Cd(OH)Cl [R3m] by ML-r²SCAN+rVV10 → energy of formation -1.26 eV/atom
Al₂BaSb₂O₇ [R32] by ML-r²SCAN → energy of formation -2.52 eV/atom
HfBaNaPO₆ [P4/nmm] by ML-HSE → energy of formation -2.84 eV/atom
Ag₃NdAs [P4/nmm] by ML-BEEF-vdW → energy of formation -0.45 eV/atom